Estimates from a network trained on simulations for real and hypothetical materials (not calculations)

With ML-r2SCAN meta-GGA, we obtain for LaScCuSn2 (I-4m2) an electrical resistivity times electron mean free path (ρ·λ) for transport along the best axis of 19 ×10⁻¹⁶ Ω m².
Calculations on the calcium rhodium boride Ca$_{2}$RhB (R3m, rhombohedral) with ML-r2SCAN+rVV10 yield a bulk modulus −V(∂P/∂V) of 48 GPa.
Calculations on the Ir (111)–C-terminated tungsten carbide-structured MoC (0001) interface with ML-r2SCAN+rVV10 (remark: this method failed a lab check) yield a W$_{ad}$ (capped at 2γ_metal) of 6 J m⁻².
Calculations on Mg vacancy in Cd3MgSe4 (P-43m) (in the growth that favours it most) with ML-r2SCAN+rVV10 with HSE06 band edges (remark: further charges may be stable) yield an energy of formation for net charge +2 with the electron chemical potential at the VBM of 1.3 eV.